Output of a DFT surrogate for possibly hypothetical materials:

Q: What does ML-r2SCAN shifted to the HSE06 gap give for monoclinic Ag₃AsO₄ (space group P2₁)?
A: The photon energy hν at the 1 per micron onset of direct absorption is 2.1 eV.

Q: What does ML-r2SCAN+rVV10 shifted to the HSE06 gap give for orthorhombic CsMnLaSe₃ (space group Cmcm)?
A: The photon energy hν at the 1 per micron onset of direct absorption is 3.2 eV.

Task: estimate the ML-r2SCAN+rVV10 shifted to the HSE06 gap result for orthorhombic Na₂₅Te₃Se₄₀S₂ (space group Amm2).
Answer: photon energy hν at the 1 per micron onset of direct absorption 1.2 eV

Task: estimate the ML-r2SCAN+rVV10 shifted to the HSE06 gap result for RbKLi2O2 (space group C2/m).
Answer: photon energy hν at the 1 per micron onset of direct absorption 4.3 eV

Task: estimate the ML-r2SCAN shifted to the HSE06 gap result for orthorhombic Rb₂PO₃F (space group Pnma).
Answer: photon energy hν at the 1 per micron onset of direct absorption 7.6 eV

Q: What does ML-r2SCAN+rVV10 shifted to the HSE06 gap give for C14H16Pr2O8Cu (space group P-1)?
A: The photon energy hν at the 1 per micron onset of direct absorption is 4.2 eV.

Q: What does ML-r2SCAN shifted to the HSE06 gap + SOC give for rhombohedral K₂TeCl₆ (space group R3̄)?
A: The photon energy hν at the 1 per micron onset of direct absorption is 3.3 eV.

Task: estimate the ML-r2SCAN+U shifted to the HSE06 gap result for Fe2Ni3Mo5O20 (space group Cmmm).
Answer: photon energy hν at the 1 per micron onset of direct absorption 1.9 eV

Task: estimate the ML-r2SCAN+rVV10 shifted to the HSE06 gap result for AgBiSe2 (space group Pnma).
Answer: photon energy hν at the 1 per micron onset of direct absorption 1.6 eV

Q: What does ML-r2SCAN+rVV10 shifted to the HSE06 gap give for Sr5Sb4 (space group Cmce)?
A: The photon energy hν at the 1 per micron onset of direct absorption is 1.3 eV.

Q: What does ML-r2SCAN+rVV10 shifted to the HSE06 gap give for NaInPaSe3 (space group Cmcm)?
A: The photon energy hν at the 1 per micron onset of direct absorption is 2.1 eV.

Q: What does ML-r2SCAN shifted to the HSE06 gap give for rhombohedral Ti₃Sb₂(AsO₄)₆ (space group R3)?
A: The photon energy hν at the 1 per micron onset of direct absorption is 4.2 eV.

Task: estimate the ML-r2SCAN shifted to the HSE06 gap result for rhombohedral AcCoH₆ (space group R3̄m).
Answer: photon energy hν at the 1 per micron onset of direct absorption 3.9 eV

Q: What does ML-r2SCAN shifted to the HSE06 gap give for Ba3Te2O9 (space group P63/mmc)?
A: The photon energy hν at the 1 per micron onset of direct absorption is 5.0 eV.

Task: estimate the ML-r2SCAN shifted to the HSE06 gap result for orthorhombic Cu₂Ge₂O₅ (space group Cmmm).
Answer: photon energy hν at the 1 per micron onset of direct absorption 2.5 eV

Task: estimate the ML-r2SCAN shifted to the HSE06 gap result for tetragonal Li₂Mg₃Si₂ (space group P4₂mc).
Answer: photon energy hν at the 1 per micron onset of direct absorption 1.2 eV

Q: What does ML-r2SCAN+rVV10 shifted to the HSE06 gap give for monoclinic CrSbOF₉ (space group P2₁/c)?
A: The photon energy hν at the 1 per micron onset of direct absorption is 4.6 eV.

Q: What does ML-r2SCAN shifted to the HSE06 gap give for Sr4CaIn2O8 (space group I4/mmm)?
A: The photon energy hν at the 1 per micron onset of direct absorption is 3.8 eV.

Q: What does ML-r2SCAN+rVV10 shifted to the HSE06 gap give for tetragonal TlS (space group I4/mcm)?
A: The photon energy hν at the 1 per micron onset of direct absorption is 1.8 eV.

Q: What does ML-r2SCAN+U+rVV10 shifted to the HSE06 gap give for monoclinic Fe₂GeAt₈ (space group C2/m)?
A: The photon energy hν at the 1 per micron onset of direct absorption is 1.7 eV.

Task: estimate the ML-r2SCAN+U shifted to the HSE06 gap result for YFe2PO8 (space group I-4m2).
Answer: photon energy hν at the 1 per micron onset of direct absorption 2.3 eV

Q: What does ML-r2SCAN shifted to the HSE06 gap give for MgGe3(SSe4)6 (space group R3)?
A: The photon energy hν at the 1 per micron onset of direct absorption is 1.8 eV.

Task: estimate the ML-r2SCAN+rVV10 shifted to the HSE06 gap result for C11H10Li2I2N2S (space group P-1).
Answer: photon energy hν at the 1 per micron onset of direct absorption 3.5 eV

Q: What does ML-r2SCAN+rVV10 shifted to the HSE06 gap give for triclinic Cs₄K₅NaAs₄P₂ (space group P1)?
A: The photon energy hν at the 1 per micron onset of direct absorption is 1.2 eV.

Task: estimate the ML-r2SCAN+rVV10 shifted to the HSE06 gap result for orthorhombic ScAsSe₃ (space group Pnma).
Answer: photon energy hν at the 1 per micron onset of direct absorption 1.4 eV

Q: What does ML-r2SCAN+rVV10 shifted to the HSE06 gap give for orthorhombic Rb₂CN₂ (space group Immm)?
A: The photon energy hν at the 1 per micron onset of direct absorption is 4.9 eV.

Task: estimate the ML-r2SCAN+U shifted to the HSE06 gap result for La5PtClO9 (space group P4/nmm).
Answer: photon energy hν at the 1 per micron onset of direct absorption 3.7 eV

Task: estimate the ML-r2SCAN shifted to the HSE06 gap result for orthorhombic MgZr(SO₄)₃ (space group Cmm2).
Answer: photon energy hν at the 1 per micron onset of direct absorption 6.0 eV

Q: What does ML-r2SCAN+rVV10 shifted to the HSE06 gap give for cubic Fr₂Sr₃SbI₃Br₁₀ (space group Fm3̄m)?
A: The photon energy hν at the 1 per micron onset of direct absorption is 1.5 eV.

Task: estimate the ML-r2SCAN+rVV10 shifted to the HSE06 gap result for triclinic C₁₉H₁₅BO₂S (space group P1̄).
Answer: photon energy hν at the 1 per micron onset of direct absorption 3.2 eV

Q: What does ML-r2SCAN+rVV10 shifted to the HSE06 gap give for hexagonal Cs₅AuSb₂ (space group P6₃/mmc)?
A: The photon energy hν at the 1 per micron onset of direct absorption is 1.6 eV.

Task: estimate the ML-r2SCAN+U+rVV10 shifted to the HSE06 gap result for triclinic MgMo₂F₁₂ (space group P1̄).
Answer: photon energy hν at the 1 per micron onset of direct absorption 2.5 eV